Estimates, from a fitted model

For each compound: ML-estimated band gap [eV]; ML-estimated Debye temperature [kelvins]; ML-estimated enthalpy of formation ΔH_f [eV atom⁻¹]; ML-estimated Young's modulus [GPa]; ML-estimated coefficient of linear thermal expansion [10⁻⁶/K]
TlGa$_{5}$S$_{8}$ [C2/m]: 2.9, 260, -0.90, 53, 10.2
YAgSe$_{2}$: 1.9, 210, -1.39, 62, 13.0
Sr$_{0.85}$Sc$_{0.15}$MgP$_{2}$S$_{7}$ [P2$_{1}$/c]: 3.0, 280, -1.01, 40, 12.8
CsBaPS$_{4}$: 4.0, 180, -1.46, 25, 22.5
CeBa$_{3}$Al$_{4}$O$_{12}$: 4.3, 420, -3.44, 120, 6.4
ZnInON: 1.7, 390, -0.92, 130, 5.5
Ga$_{0.6}$Al$_{0.4}$Se$_{2}$Ag: 2.1, 200, -0.60, 49, 6.6
La2ZnS4: 2.7, 280, -2.04, 79, 12.6
Mg$_{2}$Ge$_{0.89}$Si$_{0.11}$: 0.70, 490, -0.35, 100, 14.6
Cs$_{9}$Bi$_{13}$S$_{24}$: 1.3, 160, -0.72, 35, 22.1
RbBi(SO$_{3}$)$_{2}$ [Pnma]: 3.7, 250, -1.54, 43, 22.2
In$_{0.69}$Ga$_{0.31}$As: 0.59, 260, -0.31, 80, 5.8
Eu$_{0.7}$H$_{3}$La$_{0.3}$: 1.8, 340, -0.59, 77, 17.8
NaMnBr$_{3}$O$_{9}$: 3.0, 270, -0.50, 40, 34.2
Si$_{3}$Sb$_{3}$Ir: 0.77, 330, -0.27, 140, 7.5
Nd0.95Ga0.05DyS3: 2.2, 290, -2.32, 90, 11.7
EuInAgS$_{3}$: 2.0, 210, -1.19, 55, 11.7
Cu$_{2}$Sn$_{0.46}$Si$_{0.54}$S$_{3}$: 1.6, 310, -0.50, 79, 9.6
Sr$_{1.95}$Na$_{0.05}$Mn$_{4}$YO$_{8}$: 2.4, 450, -2.67, 160, 12.2
Ag0.9Li0.1YSnS4: 1.8, 250, -1.13, 58, 9.7
Sr2Cl3F: 7.7, 280, -3.24, 52, 25.7
KYbZnS3: 2.5, 240, -1.68, 52, 17.7
Ce0.78Lu0.22O1.9: 3.1, 430, -3.81, 210, 11.2
Li2BaHfSi2O7F2: 6.8, 450, -3.38, 120, 10.6
Zn2KFeO4: 2.7, 360, -1.75, 77, 10.7
Li2In2Sn0.02Ge0.98S6: 3.4, 270, -0.92, 45, 10.4
AgPdAuF$_{6}$: 1.9, 190, -1.26, 38, 16.3
Li0.24GaAg0.76Te2: 1.3, 180, -0.41, 44, 9.6
Rb$_{5}$NbAg$_{16}$S$_{13}$: 1.8, 160, -0.52, 28, 26.2
HgCr$_{1.98}$Ti$_{0.02}$S$_{4}$: 1.3, 240, -0.76, 80, 7.6
SbAg(WO$_{4}$)$_{2}$: 3.0, 270, -1.78, 80, 11.3
Te$_{0.77}$Se$_{0.23}$: 0.62, 150, -0.04, 39, 25.4